Surrogate-model predictions

compound & functional & work of separation (WoS) [J/m2] \\
\hline
I4/mmm Pa(110) on Pm-3m HfIr3(111) & ML-predicted r²SCAN+rVV10 & 5.3 \\